hexagonal LaCu5 (No. 191)
functional: ML-r²SCAN
F_vib including zero-point energy at 1000 K: -439 meV/atom

orthorhombic La3HfP4F (No. 62)
functional: ML-r²SCAN
F_vib including zero-point energy at 1000 K: -376 meV/atom

trigonal Ba3NiNb2O9 (No. 164)
functional: ML-r²SCAN
F_vib including zero-point energy at 1000 K: -261 meV/atom

Rb3NpF8 (I4/mmm)
functional: ML-r²SCAN
F_vib including zero-point energy at 1000 K: -383 meV/atom

tetragonal NaBaZr2F11 (No. 87)
functional: ML-r²SCAN
F_vib including zero-point energy at 1000 K: -284 meV/atom

tetragonal CaGa4Sb2O12 (No. 87)
functional: ML-r²SCAN
F_vib including zero-point energy at 1000 K: -190 meV/atom

monoclinic Sn9Bi4Te4Se5S8 (No. 4)
functional: ML-r²SCAN
F_vib including zero-point energy at 1000 K: -500 meV/atom

LaWN3 (Cmc21)
functional: ML-r²SCAN
F_vib including zero-point energy at 1000 K: -235 meV/atom

triclinic AlAsSeO3 (No. 1)
functional: ML-r2SCAN+rVV10
F_vib including zero-point energy at 1000 K: -234 meV/atom

rhombohedral CsLaSe2 (No. 166)
functional: ML-r²SCAN
F_vib including zero-point energy at 1000 K: -528 meV/atom

K3ReO2(GeN)4 (P-1)
functional: ML-r²SCAN
F_vib including zero-point energy at 1000 K: -287 meV/atom

monoclinic Ag2Sc2SnS6 (No. 12)
functional: ML-r²SCAN
F_vib including zero-point energy at 1000 K: -386 meV/atom

AgZn (Pm-3m)
functional: ML-r²SCAN
F_vib including zero-point energy at 1000 K: -500 meV/atom

tetragonal BaLiSc4Sb2O13 (No. 87)
functional: ML-r²SCAN
F_vib including zero-point energy at 1000 K: -220 meV/atom

tetragonal Al2GeTe (No. 122)
functional: ML-r2SCAN+rVV10
F_vib including zero-point energy at 1000 K: -365 meV/atom

PbBi6Te10 (R-3m)
functional: ML-r2SCAN+rVV10
F_vib including zero-point energy at 1000 K: -579 meV/atom

Sr2ZnCd6Cu2O12 (I41/a)
functional: ML-r²SCAN
F_vib including zero-point energy at 1000 K: -291 meV/atom

hexagonal Ca2CrMoF11 (No. 189)
functional: ML-r2SCAN+U
F_vib including zero-point energy at 1000 K: -274 meV/atom

orthorhombic Be4ZnSi3P10 (No. 36)
functional: ML-r2SCAN+rVV10
F_vib including zero-point energy at 1000 K: -205 meV/atom

triclinic Rb3ReO2(CN)4 (No. 2)
functional: ML-r²SCAN
F_vib including zero-point energy at 1000 K: -290 meV/atom

rhombohedral Cs3Y3PuS8 (No. 166)
functional: ML-r²SCAN
F_vib including zero-point energy at 1000 K: -421 meV/atom

Rb2Se3 (Cmc21)
functional: ML-r2SCAN+rVV10
F_vib including zero-point energy at 1000 K: -543 meV/atom

trigonal Mg5Te4Se (No. 156)
functional: ML-r2SCAN+rVV10
F_vib including zero-point energy at 1000 K: -432 meV/atom

trigonal K3Li2RhF9 (No. 164)
functional: ML-r²SCAN
F_vib including zero-point energy at 1000 K: -308 meV/atom